Estimates from a network trained on simulations for known or invented materials (not first-principles results)

[ML-r²SCAN+rVV10, from the Fermi surface] Ca3Sc2Fe2As4 (P4/mmm): mean plasma frequency = 1.32 eV
[ML-DFT (r2SCAN)] La6AgSn2 intermetallic (P-62m): plasma frequency = 1.77 eV
[ML-DFT (r2SCAN)] Ba8In6SnBi2 intermetallic (P-43m): plasma frequency = 1.54 eV
[ML-DFT (r2SCAN)] Ti16Fe3SiRu4 (P63/mmc): plasma frequency = 1.52 eV